Estimates for ideal, clean interfaces

Within estimated r²SCAN+rVV10, Sr3Ti2O7 (001) [I4/mmm] with a ZrIr3 (110) [Pm-3m] overlayer (remark: this method failed a lab check: work of separation) is found to have an interfacial work of separation of 1.96 J/m^2.